| formula | space group | system | method | remark | result |
|---|---|---|---|---|---|
| indium scandium oxide (InScO3) | C2/c | - | ML-HSE | - | electronic zero-frequency reflectivity R(0) 0.110 |
| Hf-Zr-Fe-Ir compound HfZrFeIr | F-43m | - | ML-r²SCAN | - | unscreened Drude ħω_p 4.21 eV |
| ilmenite-type KSbO3 | - | - | ML-r²SCAN | - | largest phonon frequency in the Brillouin zone 691 cm⁻¹ |
| amorphous Hf35La34Fe31 oxide | - | - | ML-r2SCAN+rVV10 | a learned potential made the glass | average coordination number of the cations 6.14 |
| Sc3Pd3Ga2 | Cmcm | - | ML-r²SCAN | - | cell volume per atom 17.9 Å³/atom |
| manganese lutetium tantalum oxide (Mn2LuTaO6) | R3 | - | ML-r2SCAN+U | - | volume dependence of the magnetic moment, ∂ln m/∂ln V 0.09 |
| strontium erbium platinum oxide (SrEr2PtO5) | Pnma | - | ML-r²SCAN | 4f moments left out | total magnetic moment per atom 0.000 Bohr magnetons per atom |
| Ca-Co-Cu-Sn compound CaCoCuSn | Cmmm | - | ML-r²SCAN | - | phonon free energy at 50 K 26.1 meV atom⁻¹ |
| C2/c Y2SiO5(11-1) on P63mc ZnO(10-10) | - | - | ML-r2SCAN+rVV10 | - | shortest interatomic distance across the interface 1.94 angstrom |
| NaBiGeS4 | P4/nnc | sulfur interstitial, under the most favorable growth conditions for the defect | ML-r2SCAN+rVV10 with HSE06 band edges | further charges may be stable | defect formation energy ΔHD,q (q = -1, EF = EV) 3.04 eV |
| scandium zinc germanide (Sc2ZnGe3) | I4_1/amd | - | ML-r²SCAN | - | unscreened Drude ħω_p 4.07 eV |
| lead titanium oxide (PbTiO4) | Cmm2 | - | ML-r²SCAN | - | r2SCAN band gap without spin-orbit coupling 1.35 eV |